ML estimates for known or invented materials

With ML-DFT-r2SCAN, we obtain for a neutral Se vacancy in Li2Mo3Se4 (space group P1) (Se-rich) a defect formation energy of 3.50 eV. With ML-DFT-r2SCAN, we obtain for V_O^{×} in Ag3 Ca1 O2 (space group P-3m1) (O-rich) a defect formation energy of 2.46 eV.